formula, symmetry, system, method, work function [eV]
BaAl2In2, Pnma, (101) facet, ML-r2SCAN, 2.89
Ti2SiAs3, P-4m2, (001) facet, ML-r2SCAN, 5.26